Estimates, from a fitted model

Columns: ML-estimated fundamental gap [eV]; ML-estimated formation enthalpy per atom [eV/atom]; ML-estimated static dielectric constant
Na0.6K0.4AsSe2: 1.92, -0.63, 13
tantalum iridium rhodium germanide (TaIr0.96Rh0.04Ge): 1.63, -0.61, 23
CuCaSeF: 2.92, -2.21, 13
GaP0.98As0.02: 2.23, -0.52, 11
cerium yttrium selenide (CeY3Se6) (#11): 1.31, -2.14, 18
calcium nitride bromide (#62): 3.02, -1.64, 12
Ca1.12La0.001Mg0.879Si2O6: 7.92, -3.34, 7.8
Ca2Ge0.05Si0.95: 1.34, -0.57, 24